Every entry in this file is a machine-learned estimate of what the listed functional would return, not a calculated or measured result. Some random noise has been added.

With ML-estimated r2SCAN, the impurity-modified work of separation for the ruthenium(0001)/Ti-terminated lead titanate (100) stack with 13.8 C atoms per square nanometre between the layers (remark: not checked against measurements) is about 1.0 J m-2.
If you need the pairing energy for neutral defects (positive if bound) for a substitutional chromium impurity at the gallium site neighboring gold in an interstitial position (Cr_{Ga}–Au_{i}) in Ga1 In1 O4 Zn1 (P2/m, ordered alloy phase), ML-estimated HSE06 gives -0.48 eV.
The Eb (neutral defects, positive means attraction) for a vacancy of Zn next to Mn on Zn's site in InGaZnO4 (P2/m, an ordered alloy), according to ML-estimated HSE06, is 3.19 eV.
Question: For cobalt(0001) bonded to corundum-structured indium oxide (01-12) with B at 0.57 monolayer coverage in between (remark: not checked against measurements), what is the work of separation in ML-estimated r2SCAN? Answer: about 2.1 J m-2.
For the segregation energy (best interface site versus semiconductor bulk, negative values favour pile-up) for the HfZn2/silicon(100) heterointerface hosting a single Cl interstitial (remark: an idealized interface), the ML-estimated r2SCAN value is about -1.8 eV.
ML-estimated r2SCAN puts the interface segregation energy for C on a host lattice site at the interface of SiGe(100) with an overlayer of amorphous Al0.6Hf0.4O1.7 (remark: an idealized interface; a learned potential made the glass) at about -0.9 eV.
Checked the ML-estimated r2SCAN+rVV10 relaxed separation work for the Pt3Sn(111)/lead(II) oxide (001) interface with 3.2 atoms/nm² of N (remark: this method failed a lab check: a work of adhesion's change between two substrates) and got 0.7 J m-2.
For the defect in diamond-cubic germanium (Fd-3m) made by adding one Mn atom in an interstitial position to the dopant-decorated vacancy Se3V, we find the ML-estimated HSE06 incremental binding energy (separate cluster and interstitial minus the combined complex, all neutral) to be about 2.00 eV.
Modelling the S-F pair (S_Si–F_Ge) in zincblende SiGe (F-43m, #216, compositionally ordered alloy) with ML-estimated HSE06, one finds that the binding energy (positive if they attract) (between neutral defects) is about 2.60 eV.
Modelling a defect pair of Mn in an interstitial position and the O self-interstitial (Mnᵢ–Oᵢ) in zircon-type hafnium(IV) silicate with ML-estimated HSE06, one finds that the binding energy of the complex (> 0 is attractive) for neutral defects is about 4.1 eV.
In ML-estimated HSE06, the pairing energy for neutral pair from neutral constituents (positive means attraction) associated with a defect pair of a Cu interstitial and a Ga-for-Si substitution in zinc-blende SiGe (an ordered alloy) is about 1.7 eV.
The ML-estimated r2SCAN work of separation (relaxed separated slabs minus the joined interface, per unit area, with the impurity on its preferred side) for the lanthanum(111)/Ti-terminated titanium diboride (0001) interface after the addition of 8.4 atoms of F per square nanometre (remark: not checked against measurements) is 1.2 J m-2.
Within ML-estimated r2SCAN, the relaxed adhesion energy (work per area to split the interface, minimized over which surface keeps the impurity) for the cadmium(0001)/B-terminated hafnium diboride (0001) stack with C at 9.8 atoms per nm² between the layers (remark: not checked against measurements) comes to 0.3 J m-2.
Next is an arsenic-for-silicon substitution adjacent to a bromine-for-silicon substitution in zinc blende SiGe (chemically ordered alloy), where ML-estimated HSE06 puts the binding energy of the complex (neutral pair from neutral constituents, positive means attraction) at 0.37 eV.
Checked the ML-estimated r2SCAN segregation energy for the Yb3Si5 (AlB2 type with ordered vacancies)/SiGe(100) interface with a single Bi atom replacing Si (remark: an idealized interface) and got -0.92 eV.
With the ML-estimated HSE06 functional, the complex binding energy (> 0 is attractive) for neutral defects for W_Zn-C_i in ZnTe (F-43m, No. 216) works out to about 4.2 eV.
